Formula, Space group, Theory, Phonon-limited resistivity at 300 K [μΩ cm]
rhombohedral In₅GaAg₄Sb, R3̄m, ML-GGA-PBEsol, 16.6
orthorhombic In₄GaN₂, Cmcm, ML-r²SCAN, 39.1
hexagonal Np₃Si₅, P6̄2m, ML-GGA-PBEsol, 154
Y5Ru3Ga2, I213, ML-r²SCAN, 163
Sr7Sn3N2, Cmmm, ML-r²SCAN, 89
tetragonal NaZr₆N₃S₆, P4mm, ML-r²SCAN, 41.2
orthorhombic Y₃CTe₂, Immm, ML-r²SCAN, 54
Hf3In3Sb4S, Fd-3m, ML-r²SCAN, 98
tetragonal Hf₄Ag₃S₁₇, P4/mmm, ML-GGA-PBEsol, 68
tetragonal Dy₂Mg₂F, P4/mbm, ML-r²SCAN, 51
orthorhombic Nb₃SiC, Cmcm, ML-r²SCAN, 37.3
cubic Ti₄Pd₆PtC₃, Pm3̄m, ML-r²SCAN, 72
orthorhombic Ca₂Ir₃Si₅, Ibam, ML-r²SCAN, 102
hexagonal CaTaZn₄, P6̄m2, ML-r²SCAN, 40.3
tetragonal LiNi₄, I4/m, ML-GGA-PBEsol, 5.2
YRuSi, P4/nmm, ML-GGA-PBEsol, 38.0